Calculated results with some random noise added

zinc-blende gallium monophosphide, Co_i migration, neutral, unpaired electrons: 1 by approximate DFT-HSE06 (remark: The search reached its limit of time before it had tried every likely hop, so a lower path is likelier than usual) => migration barrier for 3D percolation 0.59 eV
hafnium zirconate (Pc), complex formed by Y on the Hf site and Mg on the Hf site, an ordered alloy by approximate DFT-HSE06 (remark: the host may rearrange around Mg_Hf–Y_Hf(+1); Mg_Hf–Y_Hf can rearrange into a lower defect) => (1+/0) CTL above the VBM 0.69 eV
monoclinic HfO2 (P21/c), Sn on Hf's site next to interstitial H by approximate DFT-HSE06 => binding energy of the complex for (Sn_Hf-H_i)′′′ formed from Sn_Hf′′ + H_i′ (positive means attraction) 0 eV
zinc-blende boron monoarsenide, Fe_i migration, neutral, unpaired electrons: 2 by approximate DFT-HSE06 => migration barrier for 3D percolation 1.71 eV
wurtzite zinc monoxide, complex formed by Si on the Zn site and Ag on the Zn site by approximate DFT-HSE06 => binding energy of the complex for neutral pair from neutral constituents (positive means attraction) 3.12 eV
2H-WS2 (P63/mmc), Mo on W's site next to a vacancy of S by approximate DFT-HSE06 => binding energy of the complex for neutral pair from neutral constituents (positive means attraction) 0.4 eV
wurtzite beryllium monoxide (P6_3mc), complex formed by Li on the Be site and B on the Be site by approximate DFT-HSE06 (remark: B_Be–Li_Be(-6) can rearrange into a lower defect; some electrons of B_Be–Li_Be(-6) may be the host's own; B_Be–Li_Be(-6) may not be converged; B_Be(-4) can rearrange into a lower defect; B_Be(-4) may not be converged) => binding energy of the complex for (B_Be-Li_Be)′′′′′′ formed from B_Be′′′′ + Li_Be′ + e⁻ (positive means attraction) -2.24 eV
zinc-blende gallium monoarsenide (F-43m), complex formed by Be on the Ga site and an As-on-Ga antisite defect by approximate DFT-HSE06 => (1+/0) CTL above the VBM 0.82 eV
SnO (P4/nmm), Pt migration by the interstitial mechanism, tetragonal, charge 0 by approximate DFT-r2SCAN => migration energy for two-dimensional diffusion in the (0 0 1) plane 0.53 eV
bixbyite scandium(III) oxide, In_i migration, +3 charge state by approximate DFT-HSE06 => migration barrier for 3D percolation 1.09 eV
tetragonal strontium titanium oxide (I4/mcm), Fe on the Ti site by approximate DFT-HSE06 (remark: sensitive to the host's soft mode; the perfect host can distort, which the reference lacks) => (1+/1-) CTL above the VBM 0.96 eV
corundum aluminium oxide, Ca_i migration, +2 charge state by approximate DFT-r2SCAN => migration barrier for 3D percolation 2.45 eV
beta-gallia (C2/m), complex formed by Ti on the Ga site and Hf on the Ga site by approximate DFT-HSE06 => binding energy of the complex for (Hf_Ga-Ti_Ga)^{•} formed from Hf_Ga^{•} + Ti_Ga^{×} (positive means attraction) -0.01 eV
cubic Y2O3 (Ia-3), Al on Y's site next to a vacancy of Y by approximate DFT-HSE06 (remark: the host may rearrange around Al_Y–v_Y(0); the host may rearrange around Al_Y–v_Y(-1)) => (0/1-) CTL above the VBM 1.83 eV
ZrO2 (P21/c), vanadium migration by the interstitial mechanism, monoclinic, charge +2, unpaired electrons: 3 by approximate DFT-HSE06 => migration energy barrier along the [1 0 1] direction 2.74 eV
h-boron nitride (P6_3/mmc), complex formed by a B vacancy defect and a N-on-B antisite defect by approximate DFT-HSE06 (remark: N_B–v_B(+2) may not be converged) => (2+/1+) CTL above the VBM 1.4 eV
cubic zinc telluride, complex formed by an interstitial H atom and N on the Te site by approximate DFT-HSE06 => binding energy of the complex for (N_Te-H_i)^{×} formed from N_Te′ + H_i^{•} (positive means attraction) 2.15 eV
hexagonal lanthanum(III) oxide, complex formed by an interstitial H atom and N on the O site by approximate DFT-HSE06 => binding energy of the complex for (N_O-H_i)^{×} formed from N_O′ + H_i^{•} (positive means attraction) 1.63 eV
rutile SnO2 (P42/mnm), Al on Sn's site next to Ga on Sn's site by approximate DFT-HSE06 (remark: the host may rearrange around Al_Sn–Ga_Sn(+1); a lower state of Al_Sn–Ga_Sn(+1) may be missing) => (1+/1-) CTL above the VBM 0.52 eV
zircon-type ZrSiO4, As_i migration, +3 charge state by approximate DFT-r2SCAN => migration energy barrier along the [0 0 1] direction 1.06 eV
2H-tungsten(IV) selenide, complex formed by Re on the W site and Cl on the Se site by approximate DFT-HSE06 (remark: the donor level of Re_W is probably too deep) => binding energy of the complex for (Cl_Se-Re_W)^{×} formed from Cl_Se^{×} + Re_W^{×} (positive means attraction) 0.27 eV
2H-aluminium nitride, complex formed by an interstitial H atom and an Al vacancy defect by approximate DFT-HSE06 (remark: v_Al can rearrange into a lower defect) => binding energy of the complex for Fermi energy at the valence band edge (positive means attraction) 1.45 eV
magnesium monoxide (Fm-3m), complex formed by an interstitial H atom and Ti on the Mg site by approximate DFT-HSE06 => (0/1-) CTL above the VBM 5.79 eV
4H-carborundum (P6_3mc), complex formed by S on the C site and O on the C site by approximate DFT-HSE06 => binding energy of the complex for (O_C-S_C)^{•} formed from O_C^{×} + S_C^{•} (positive means attraction) 1.76 eV
Ge (Fd-3m), Sb migration by the interstitial mechanism, diamond-cubic, charge +1 by approximate DFT-r2SCAN => migration barrier for 3D percolation 0.58 eV
rutile GeO2 (P42/mnm), Al on Ge's site next to interstitial H by approximate DFT-HSE06 => binding energy of the complex for (Al_Ge-H_i)^{×} formed from Al_Ge′ + H_i^{•} (positive means attraction) 0.54 eV
zinc-blende SiGe (F-43m), Sb on Si's site next to a vacancy of Ge, an ordered alloy by approximate DFT-HSE06 (remark: Sb_Si–v_Ge(0) can rearrange into a lower defect; Sb_Si–v_Ge(-1) can rearrange into a lower defect; Sb_Si–v_Ge can rearrange into a lower defect) => (0/1-) CTL above the VBM 0.31 eV
wurtzite gallium mononitride (P6_3mc), complex formed by Mg on the Ga site and Cd on the Ga site by approximate DFT-HSE06 => binding energy of the complex for Fermi energy at the valence band edge (positive means attraction) 0.29 eV
bixbyite indium sesquioxide, Au_i migration, +3 charge state by approximate DFT-r2SCAN => migration barrier for 3D percolation 1.57 eV
disilicon dinitride oxide (Cmc2_1), complex formed by a N vacancy defect and C on the N site by approximate DFT-HSE06 (remark: C_N–v_N can rearrange into a lower defect; at or just beyond a band edge in HSE06) => (2-/3-) CTL above the VBM 7.15 eV
alpha-quartz SiO2 (P3221), B on Si's site next to interstitial K by approximate DFT-HSE06 => binding energy of the complex for (B_Si-K_i)^{•} formed from B_Si^{×} + K_i^{•} (positive means attraction) 0.64 eV
diamond cubic Si (Fd-3m), Sb on Si's site next to a vacancy of Si by approximate DFT-HSE06 (remark: the host may rearrange around v_Si(-2)) => binding energy of the complex for (Sb_Si-Vac_Si)′ formed from Sb_Si^{•} + Vac_Si′′ (positive means attraction) 1.78 eV